PtZrO4 [P2/c], neutral O vacancy, O-rich / ML-r²SCAN / E_f: 2.87 eV
ZnO(10−10)–Ni(001) interface / ML-r2SCAN+rVV10 with HSE06 band edges / ΦBn: 0.25 eV
LaB6/InAlAs2(110) interface / ML-r²SCAN / interfacial energy γ: 1.23 J/m2
Ba5MgIn3 [P63/mcm], (10-10) facet / an ML model of the study of adsorption in HSE06+D4 (starting from r2SCAN's structures) / ΔE_ads of S (HSE06-D4): -2.77 eV
Sn2Te5 [C2/m], H interstitial (H_i) / an ML model of the study of a defect (r2SCAN+rVV10, against HSE06's band edges) (remark: further charges may be stable) / mid-gap defect formation energy in the most favourable chemical-potential limit: 1.35 eV
LaInO3 [P63cm], F on the O site (FO) / ML-r2SCAN with HSE06 band edges (remark: further charges may be stable) / transition level ε(0/1+) measured from the VBM: 3.51 eV
Co [Imma], (101) facet / ML-r2SCAN+rVV10 / surface formation energy: 2.72 J/m2
NaInSbH [P21] / ML-r²SCAN / electron effective mass: 0.140 mₑ
Sc2SeSCl2 [P2/c], evaluated at temperature T = 300 K / ML-r²SCAN / lattice thermal conductivity κ_pure of isotopically pure material: 3.4 W/m·K
bct In(101) on tetragonal YPO4(100) / ML-r2SCAN+rVV10 with HSE06 band edges (remark: this method failed a lab check) / ΦBn: 3.11 eV
C24H46Cl2P2Pt [P-1], (011) facet, from the bulk band edges / ML-r2SCAN+rVV10 / VBM depth below vacuum: 4.95 eV
LiNiSn2 [R3m], (11-20) facet / ML-r²SCAN / work function: 4.15 eV
Y3Hf6S4O8 [Amm2] / ML-r2SCAN+rVV10, from the Fermi surface / directionally averaged Drude plasma energy: 2.06 eV
Mg2TiO3 [P-1] / ML-r²SCAN / ion-clamped dielectric constant: 5.07
Nb-terminated NbB2(0001)–Cd(0001) interface / ML-r2SCAN+rVV10 (remark: this method failed a lab check) / work of separation (WoS): 2.95 J/m2
bilayer CrSe (group 194) / ML-r2SCAN+rVV10 (remark: this method failed a lab check) / interlayer separation energy: 0.410 J/m2
K3RhO4 [P-1], (100) facet, from the bulk band edges / ML-HSE06 / VBM depth below vacuum: 3.66 eV
amorphous In12Ge10Se78 / ML-r2SCAN+rVV10 (remark: a learned potential made the glass) / formation energy per atom: -0.18 eV atom⁻¹
LiHf2N3 [P63/mmc], Li on the N site (LiN) / ML-HSE06 (remark: further charges may be stable) / transition level ε(1-/0) measured from the VBM: 2.36 eV
NiV2Cl6 [C2/m], (100) facet, from the bulk band edges / ML-HSE06 / VBM depth below vacuum: 6.70 eV
LiSr4B3P6 [Im-3m], P vacancy, in the growth that favours it most / ML-r2SCAN with HSE06 band edges (remark: further charges may be stable) / formation energy (EF = Eg/2): 1.80 eV
ZnBeSeS [R3m], temperature: 300 / ML-r2SCAN+rVV10 / mean κ_lat at room temperature with no phonon–isotope scattering (r2SCAN phonon BTE): 33 W/m·K
P42/mnm MoO2(001) on Cmcm Ca3VN3(001) / ML-r2SCAN+rVV10 with HSE06 band edges (remark: this method failed a lab check) / ΦBn: 0.95 eV
ZnGa3ON3 [P1] / ML-G0W0 with spin-orbit coupling / estimated VBM–CBM gap: 2.85 eV
CdI2-type PdTe2(0001) on tetragonal Cu2HgGeS4(110) / ML-r2SCAN+rVV10 with HSE06 band edges (remark: this method failed a lab check) / ΦBn: 0.40 eV
orthorhombic HfGeTe4(010)/monoclinic Ga2O3(100) stack, lattice match 2 / ML-r2SCAN+rVV10 (remark: this method failed a lab check) / work of interfacial separation: 0.26 J/m2
NiO2 [C2/c], neutral O vacancy, O-rich / ML-r2SCAN+rVV10 / E_f: 1.55 eV
YGeF5 [Immm] / ML-r²SCAN / hole effective mass mp*: 1.44 mₑ
W2Cr3Si [P63/mmc], (10-11) facet / ML-r²SCAN / work function: 4.35 eV
MgRhPdCu [F-43m] / ML-r²SCAN / formation energy: -0.28 eV atom⁻¹
ScTa2Ga4 [I4/mmm], (001) surface / ML-r²SCAN / surface formation energy: 1.85 J/m2
Zr6WGa [Pm-3], (312) facet / ML-LDA / surface formation energy: 2.02 J/m2